1. melt-quenched amorphous 46SiO2-37ZrO2-13CaO-4ZnO (mol%): ML-r²SCAN (remark: a learned potential made the glass) static dielectric constant 10.7
2. melt-quenched amorphous Al52Se22Te26: ML-r²SCAN (remark: a learned potential made the glass) static dielectric constant 11.5
3. melt-quenched amorphous 71.8SiO2-24.4Al2O3-3.8La2O3 (mol%): ML-r²SCAN (remark: a learned potential made the glass) static dielectric constant 6.23
4. melt-quenched amorphous 70.9Al2O3-29.1TiO2 (mol%): ML-r²SCAN (remark: a learned potential made the glass) static dielectric constant 11.0
5. melt-quenched amorphous Si0.66Zr0.22Al0.12O1.798N0.095: ML-r²SCAN (remark: a learned potential made the glass) static dielectric constant 6.71
6. melt-quenched amorphous Ge0.73B0.27O1.073N0.528: ML-r²SCAN (remark: a learned potential made the glass) static dielectric constant 7.20
7. melt-quenched amorphous 38.6Ta2O5-48.5HfO2-12.9P2O5 (mol%): ML-r²SCAN (remark: a learned potential made the glass) static dielectric constant 14.1
8. melt-quenched amorphous Si36Ga33Te17Se14: ML-r²SCAN (remark: a learned potential made the glass) static dielectric constant 15.2